{"compound": "tetragonal Rb3CuF7", "space_group": "#127", "method": "ML-r2SCAN meta-GGA", "volume-specific absorption cross-section σ_abs/V of a small sphere in H₂O (400–700 nm) [μm²/μm³]": 6.63}
{"compound": "monoclinic Ac4B4Cl5", "space_group": "#12", "method": "ML-r2SCAN+rVV10", "volume-specific absorption cross-section σ_abs/V of a small sphere in H₂O (400–700 nm) [μm²/μm³]": 12.3}